# Values estimated by a neural network for known or invented materials (not calculations)

[ML-r2SCAN and r2SCAN+rVV10] C6H4Cl2N2Ni in Pnma, #62: reflectance below the gap = 0.08
[ML-r2SCAN and r2SCAN+rVV10] LiBiTeSe in P63mc: reflectance below the gap = 0.30
[ML-DFT (r2SCAN)] ThBPO3N2 in P21/c, #14: reflectance below the gap = 0.12
[ML-DFT (r2SCAN)] Sm(OH)2Cl in Pnma, #62: reflectance below the gap = 0.08
[ML-hybrid DFT (HSE06)] FrVOF4 in Pnma, #62: reflectance below the gap = 0.045
[ML-hybrid DFT (HSE06)] Ba4MnSn3O12 in Im-3m: reflectance below the gap = 0.14
[ML-hybrid DFT (HSE06)] TiSnO4 in Cmmm, #65: reflectance below the gap = 0.14
[ML-r2SCAN and r2SCAN+rVV10] Fe3P3Se4S8 in P-42c, #112: reflectance below the gap = 0.19
[ML-hybrid DFT (HSE06)] calcium sulfite (CaSO3) in P21/m, #11: reflectance below the gap = 0.07
[ML-hybrid DFT (HSE06)] Rb3Mo2Cl9 in P63/mmc, #194: reflectance below the gap = 0.07
[ML-r2SCAN and r2SCAN+rVV10] K2MgSnTe4 in I-4, #82: reflectance below the gap = 0.17
[ML-hybrid DFT (HSE06)] Y6Ga2SiTe14 in P3, #143: reflectance below the gap = 0.26
[ML-hybrid DFT (HSE06)] Ca2GaNbO6 in Fm-3m, #225: reflectance below the gap = 0.12
[ML-r2SCAN and r2SCAN+rVV10] Mg3CdGa2Ag2Se2S6 in P-4m2, #115: reflectance below the gap = 0.15
[ML-DFT (r2SCAN)] Sr2HfTiN4 in P4mm, #99: reflectance below the gap = 0.20
[ML-DFT (r2SCAN)] CsMgF3 in Pm-3m: reflectance below the gap = 0.043
[ML-hybrid DFT (HSE06)] Na3CaOF3 in Pm-3m, #221: reflectance below the gap = 0.039
[ML-DFT (r2SCAN)] Ba7SnSe7O22 in P32, #145: reflectance below the gap = 0.09
[ML-hybrid DFT (HSE06)] Cd2SnGeSb4 in I-4, #82: reflectance below the gap = 0.37
[ML-r2SCAN+U and HSE06] ScTcTeO6 in P-31c, #163: reflectance below the gap = 0.17
[ML-hybrid DFT (HSE06)] rubidium hexafluorostannate (Rb2SnF6) in P42/mnm, #136: reflectance below the gap = 0.026
[ML-hybrid DFT (HSE06)] Ca3B6O11F2 in P21, #4: reflectance below the gap = 0.055
[ML-r2SCAN and r2SCAN+rVV10] Ca16TeSe12S3 in P21, #4: reflectance below the gap = 0.15
[ML-r2SCAN and HSE06] Ag2CuNbO4 in P2/m: reflectance below the gap = 0.17
[ML-hybrid DFT (HSE06)] ZnCuO2 in Cmcm, #63: reflectance below the gap = 0.13
[ML-r2SCAN and r2SCAN+rVV10] RuSbS in P21, #4: reflectance below the gap = 0.38
[ML-hybrid DFT (HSE06)] MnSnWO6 in P42nm, #102: reflectance below the gap = 0.15
[ML-r2SCAN and r2SCAN+rVV10] BaMoF8 in P422, #89: reflectance below the gap = 0.052
[ML-hybrid DFT (HSE06)] SrPb3B8 in C2/m, #12: reflectance below the gap = 0.27
[ML-hybrid DFT (HSE06)] Nd4VFe3O13 in R3m, #160: reflectance below the gap = 0.15
[ML-hybrid DFT (HSE06)] Ba2SiSe4 in Ama2: reflectance below the gap = 0.14
[ML-PBEsol+U] SrCaFeCuF8 in R-3m, #166: reflectance below the gap = 0.07